* amorphous Si27Ge11Se52S10: ML-DFT-r2SCAN (remark: a learned potential made the glass) static dielectric constant 7.3
* amorphous Sb14Te86: an ML model of a learned potential density 6.0 g/cm³